Ca2CoH4 (I4/mmm) was studied in ML-r2SCAN, where its unsigned degree of spin polarisation at E_F equals 1 %. Within ML-r2SCAN, SrFe3C (Pm-3m) is found to have an unsigned degree of spin polarisation at E_F of 2 %.